Compound; Functional; Remark; Result
amorphous Mo53Si47 oxynitride with 35% N; ML-r2SCAN+rVV10; a learned potential made the glass; material density 4.26 g/cm3
single-layer WSi2N4 supported on NiSi2(111); ML-r2SCAN+rVV10; -; unrelaxed work of separation W_sep 0.32 J/m²